Surrogate-model predictions

Task: estimate the estimated r2SCAN+rVV10 result for Ni (100) grown on CaF$_{2}$ (111) (remark: this method failed a lab check: work of separation).
Answer: work of separation 0.6 J m⁻²